| Crystal | Symmetry | Case | Functional | Remark | Result |
|---|---|---|---|---|---|
| CaCoTeO₆ | C2, No. 5 | - | ML-r2SCAN+U | - | bulk modulus K 121 GPa |
| AgInSn | F4̄3m, No. 216 | - | ML-DFT-r2SCAN | - | estimated VBM–CBM gap 0.00 eV |
| Sr₅Ge₆ | Cmmm, No. 65 | - | ML-DFT-r2SCAN | - | modulus of rigidity 30.8 GPa |
| amorphous As₂₄Ga₁₃Ge₉Ta₅₄ | - | - | ML-r2SCAN with HSE06's shift | a learned potential made the glass; this method failed a lab check | estimated E_Tauc 2.57 eV |
| Ag2Bi4Se7 | P-3m1 | - | ML-DFT-HSE06 | - | estimated VBM–CBM gap 0.66 eV |
| Y2RuPt3Al4 | P-4m2 | - | ML-DFT-r2SCAN | - | E_f -1.10 eV per atom |
| amorphous Ag₄Sb₅₀Se₄₆ | - | - | ML-r2SCAN+rVV10 | a learned potential made the glass | mass density 5.59 g/cm³ |
| (101̄2)-oriented Nb₃CoPt₂ surface | P3̄m1, No. 164 | - | ML-DFT-r2SCAN | - | E_vac − E_F 4.40 eV |
| Ge₂CuB | Cmcm, No. 63 | - | ML-DFT-r2SCAN | - | free-carrier plasma frequency 3.89 eV |
| ScNbO₄ | P2/c, No. 13 | oxygen vacancy (V_O) | ML-r2SCAN with HSE06 band edges | further charges may be stable | (+1/0) level relative to the valence band maximum 3.91 eV |
| Sr₇Cr₂NiO₁₂ | I4₁/a, No. 88 | - | ML-r2SCAN+U+rVV10 | - | modulus of rigidity 67 GPa |
| GaNbCo₂Sb₂ | P2₁/c, No. 14 | - | ML-DFT-HSE06 | - | high-frequency dielectric constant 20.7 |
| Sc₄Zr₂C₃S₃ | C2/c, No. 15 | - | ML-HSE06 with spin-orbit coupling | - | estimated VBM–CBM gap 0.00 eV |
| NbPt3 | I4/mmm | - | ML-DFT-r2SCAN | - | E_f -0.72 eV per atom |
| Zr₃AlCa₂Si₃ | Fdd2, No. 43 | - | ML-DFT-r2SCAN | - | E_f -0.66 eV per atom |
| CoAl/AlN(0001̄) Schottky junction | - | - | ML-r2SCAN with HSE06 band edges | this method failed a lab check | Φ_Bn 1.85 eV |
| In₀.₀₆₂₅Al₀.₃₁₂₅Ga₀.₆₂₅N/MgₓZn₁₋ₓO (x = 0.3125), pseudomorphic on GaN(0001) | - | - | ML-HSE06+SOC | this method failed a lab check | band offset CBM(Mg₀.₃₁₂₅Zn₀.₆₈₇₅O) − CBM(In₀.₀₆₂₅Al₀.₃₁₂₅Ga₀.₆₂₅N) -0.12 eV |
| CuAlSeS | I212121 | - | ML-DFT-r2SCAN | without LO-TO splitting | highest-frequency Γ mode without LO–TO splitting 423 cm-1 |
| RhGa/ZnO(101̄0) Schottky junction | - | - | ML-r2SCAN with HSE06 band edges | this method failed a lab check | Φ_Bn 0.01 eV |
| amorphous Ge2Sc2O7 on monolayer WS2 | - | - | ML-r2SCAN with hybrid band edges | a learned potential made the glass; this method failed a lab check | electron injection barrier 1.16 eV |
| Y4CON2 | I4/mmm | (310) surface | ML-DFT-r2SCAN | - | E_vac − E_F 2.59 eV |
| InAs₁₋ₓPₓ (x = 0.3125)/ZnSe₁₋ₓTeₓ (x = 0.625), pseudomorphic on InP(001) | - | - | ML-HSE06+SOC | this method failed a lab check | band offset CBM(ZnSe₀.₃₇₅Te₀.₆₂₅) − CBM(InAs₀.₆₈₇₅P₀.₃₁₂₅) 1.02 eV |
| Ca₆Al₂NF | Fm3̄m, No. 225 | - | ML-DFT-r2SCAN | - | free-carrier plasma frequency 3.17 eV |
| Ni₂Ge(101) grown on HfS₂(0001) | - | - | ML-r2SCAN+rVV10 | this method failed a lab check | work of interfacial separation 0.89 J/m^2 |
| Sc₈Fe₂P₂Ru₄C₃ | P2₁/c, No. 14 | - | ML-DFT-r2SCAN | - | free-carrier plasma frequency 1.59 eV |
| PdSn₄/CdS(101̄0) Schottky junction | - | - | ML-r2SCAN with HSE06 band edges | this method failed a lab check | Φ_Bn 0.24 eV |
| NdScAlGaN4 | R32 | - | ML-TASK | 4f levels left out | estimated VBM–CBM gap 2.66 eV |
| amorphous W42La35Ti23 oxide | - | - | ML-DFT-r2SCAN | a learned potential made the glass | static relative permittivity 16.9 |
| Te(101̄0) grown on TiNiSn(110) | - | - | ML-r2SCAN+rVV10 | this method failed a lab check | work of interfacial separation 1.91 J/m^2 |
| Ni3Ge2Pd4F24 | P212121 | - | ML-DFT-r2SCAN | - | electron effective mass 14.7 mₑ |
| CaAl₄O₇(111̄) grown on Pd(111) | - | - | ML-r2SCAN+rVV10 | this method failed a lab check | work of interfacial separation 1.57 J/m^2 |
| Pr₄MgMnPt₃ | I4̄3m, No. 217 | - | ML-DFT-r2SCAN | - | free-carrier plasma frequency 1.97 eV |